Values estimated by a neural network (not simulated directly).

With ML-r2SCAN+rVV10, we obtain for Ag2CdS3SeSn (Cm) a r2SCAN-BTE orientationally averaged lattice thermal conductivity at 300 K in the isotopically pure limit of 0.55 W/m-K.
With ML-DFT (r2SCAN), we obtain for As2Be3Li3N (Cmcm) a r2SCAN-BTE orientationally averaged lattice thermal conductivity at 300 K in the isotopically pure limit of 5.9 W/m-K.
Calculations on N3ScW (Cmcm) (evaluated at temperature T = 300 K) with ML-DFT (r2SCAN) yield a phonon thermal conductivity of the isotopically pure crystal of 15.5 W/m-K.
With ML-DFT (r2SCAN), we obtain for LaNb3O9 (P21/m) a r2SCAN-BTE orientationally averaged lattice thermal conductivity at 300 K in the isotopically pure limit of 2.17 W/m-K.
Calculations on Ca2S8Si3 (R-3m) with ML-DFT (r2SCAN) yield a r2SCAN-BTE orientationally averaged lattice thermal conductivity at 300 K in the isotopically pure limit of 4.6 W/m-K.
With ML-DFT (r2SCAN), we obtain for BaSr2MgO6 (Cmmm) (at 300 K) a phonon thermal conductivity of the isotopically pure crystal of 2.91 W/m-K.
Calculations on AlLa2NO3 (I4mm) (evaluated at temperature T = 300 K) with ML-DFT (r2SCAN) yield a phonon thermal conductivity of the isotopically pure crystal of 8.3 W/m-K.
Calculations on MoO28Si8Y7 (P1) (evaluated at temperature T = 300 K) with ML-DFT (r2SCAN) yield a phonon thermal conductivity of the isotopically pure crystal of 4.9 W/m-K.
With ML-DFT (r2SCAN), we obtain for Li2CdGeS4 (Pmn21) (at 300 K) a phonon thermal conductivity of the isotopically pure crystal of 5.2 W/m-K.
With ML-r2SCAN+rVV10, we obtain for Ag2SSe3SiSr (P1) (evaluated at temperature T = 300 K) a phonon thermal conductivity of the isotopically pure crystal of 0.65 W/m-K.
Calculations on NaO8PrS2 (P-1) (evaluated at temperature T = 300 K) with ML-DFT (r2SCAN) yield a phonon thermal conductivity of the isotopically pure crystal of 1.32 W/m-K.
With ML-r2SCAN+rVV10, we obtain for CdMgTe2 (Pmn21) (evaluated at temperature T = 300 K) a phonon thermal conductivity of the isotopically pure crystal of 4.3 W/m-K.